Estimates for ideal, clean interfaces

{"compound": "P63/mmc Mg(10-10) on Fm-3m Al(110)", "method": "ML-estimated r2SCAN+rVV10", "work per unit area to separate the interface into two free surfaces [J m⁻²]": 1.36}
{"compound": "cubic Li2Te(111)/rhombohedral MoS2(0001) junction", "method": "ML-estimated r2SCAN+rVV10", "work per unit area to separate the interface into two free surfaces [J m⁻²]": 0.25}
{"compound": "W(100) (Pm-3n)/rhombohedral SrSn2As2(0001) junction", "method": "ML-estimated r2SCAN+rVV10", "work per unit area to separate the interface into two free surfaces [J m⁻²]": 2.42}
{"compound": "P4/mbm Ta3B2(100) on Cmcm BaPd(010)", "method": "ML-estimated r2SCAN+rVV10", "work per unit area to separate the interface into two free surfaces [J m⁻²]": 2.35}
{"compound": "cubic Au(110)/cubic KH(110) junction", "method": "ML-estimated r2SCAN+rVV10", "remark": "this method failed a lab check: work of separation", "work per unit area to separate the interface into two free surfaces [J m⁻²]": 1.36}
{"compound": "rhombohedral LiRhO2(10-14)/cubic PbS(111) junction", "method": "ML-estimated r2SCAN+rVV10", "work per unit area to separate the interface into two free surfaces [J m⁻²]": 0.67}
{"compound": "cubic Co(100)/cubic Co3O4(100) junction", "method": "ML-estimated r2SCAN+rVV10", "remark": "this method failed a lab check: work of separation", "work per unit area to separate the interface into two free surfaces [J m⁻²]": 3.27}
{"compound": "Ta2O5(110)/CuAu(101) interface", "method": "ML-estimated r2SCAN+rVV10", "remark": "this method failed a lab check: a work of adhesion's change between two substrates", "reversible work per unit area to separate the interface into two free surfaces [J m⁻²]": 0.85}
{"compound": "MgWO4(−111)/Pd(001) interface", "method": "ML-estimated r2SCAN+rVV10", "remark": "this method failed a lab check: a work of adhesion's change between two substrates", "reversible work per unit area to separate the interface into two free surfaces [J m⁻²]": 0.94}
{"compound": "trigonal CaMg2As2(10-11)/orthorhombic Ca2SiO4(100) junction", "method": "ML-estimated r2SCAN+rVV10", "work per unit area to separate the interface into two free surfaces [J m⁻²]": 1}
{"compound": "I41md NbAs(001) on P-31c Ti6O(10-10)", "method": "ML-estimated r2SCAN+rVV10", "work per unit area to separate the interface into two free surfaces [J m⁻²]": 5.45}
{"compound": "cubic Mo3Ge(100)/cubic SmRh(100) junction", "method": "ML-estimated r2SCAN+rVV10", "work per unit area to separate the interface into two free surfaces [J m⁻²]": 4.91}